{"compound": "monoclinic BaCaGeO₄", "space_group": "P2₁/m, monoclinic", "method": "ML-r²SCAN", "predicted energy gap [eV]": 4.54}
{"compound": "monoclinic Y₇Cu₁₆MoO₃₂", "space_group": "C2, monoclinic", "method": "ML-r²SCAN+U+rVV10", "bulk modulus [GPa]": 179}